Surrogate-model predictions

Q: What does ML-r2SCAN+rVV10 give for cubic InSb (110) on cubic K₂PtCl₆ (100)?
A: The work of separation is 0.22 J/m².

Task: estimate the ML-r2SCAN+rVV10 result for cubic Ni (100) on monoclinic Cu₂SiS₃ (010) (remark: this method failed a lab check: work of separation).
Answer: work of separation 2.82 J/m²